Estimated by a model fitted to DFT

| formula | theory | remark | work of separation [J/m²] |
|---|---|---|---|
| LaH2 (110)/Au (100) stack | ML-predicted r²SCAN+rVV10 | - | 1.9 |
| P4/mbm Ta3B2(110) on Fm-3m Ag(100) | ML-predicted r²SCAN+rVV10 | - | 3 |
| ThN (111)/RbSmO2 (0001) stack | ML-predicted r²SCAN+rVV10 | this method failed a lab check: work of separation | 0.5 |
| hexagonal La (0001)/SnO2 (110) stack | ML-predicted r²SCAN+rVV10 | this method failed a lab check: work of separation | 3.1 |